1. orthorhombic SrPd<sub>2</sub>CuAl<sub>4</sub> (Amm2, no. 38): ML-DFT-r2SCAN unscreened plasma energy of free electrons 5.02 eV
2. Pd(111)/C49-structured HfSi<sub>2</sub>(101) interface: ML-r2SCAN+rVV10 (remark: this method failed a lab check) contact angle 1 degrees